Machine-learning estimates (not calculations)

Calculations on a substitutional vanadium impurity at the gallium site in NaLaGa4S8 (No. 70) with ML-HSE06 hybrid DFT (remark: further charges may be stable) yield an acceptor ionization energy (0/−) of 2.5 eV.
Calculations on a (101) slab of HfTi (No. 63) with ML-RPBE yield an E_ads(O) from RPBE of -3.3 eV.
With ML-r2SCAN meta-GGA, we obtain for Pb in Pt at 900 K a free energy of grain boundary segregation of -0.5 eV.
With ML-r2SCAN meta-GGA, we obtain for Cs5Li3AlSiAs5 (Pnn2) (temperature: 300) a directionally averaged lattice thermal conductivity κl at 300 K for a monoisotopic composition (Peierls–Boltzmann equation, r2SCAN) of 0.6 W/(m K).